Compound & Symmetry & Method & Result \\
\hline
Mn4TiS8 & R-3m & ML-DFT-r2SCAN & T$_{D}$ 386 K \\
Ca8Mg8CuAg7Br48 & P-1 & ML-DFT-r2SCAN & log-log slope of magnetic moment versus volume 0.12 \\
I4/mmm MoSi$_{2}$(101)/P6$_{3}$/mmc MoTe$_{2}$(0001) & - & ML-r2SCAN+rVV10 & closest atomic contact across the interface 2.79 Å \\
LiTl$_{2}$In$_{3}$F$_{12}$ & C2 & ML-r2SCAN+rVV10 & CB1–CB2 separation 0.94 eV \\